Surrogate-model predictions

## LaRh(001) [Cmcm] grown on SnS(100) [Pnma]
ML-predicted r2SCAN+rVV10 results
remark: this method failed a lab check: work of separation
work of separation W_sep: 1.52 J/m2

## TiTc(111) [Pm-3m] grown on CaF2(111) [Fm-3m]
ML-predicted r2SCAN+rVV10 results
remark: this method failed a lab check: work of separation
work of separation W_sep: 0.69 J/m2

## CaTe(100) [Fm-3m] grown on NbRuSb(110) [F-43m]
ML-predicted r2SCAN+rVV10 results
work of separation W_sep: 1.02 J/m2

## Rh(110) [Fm-3m] grown on Ta2C(01-11) [P-3m1]
ML-predicted r2SCAN+rVV10 results
work of separation W_sep: 4.71 J/m2